P42/mnm MoO2(101) on P41212 SiO2(001)
functional: ML-r2SCAN+rVV10
remark: this method failed a lab check
W_sep: 2.76 J/m^2

P63/mmc NiAs(10-10) on P4/mbm Hf3Si2(111)
functional: ML-r2SCAN+rVV10
remark: this method failed a lab check
W_sep: 3.15 J/m^2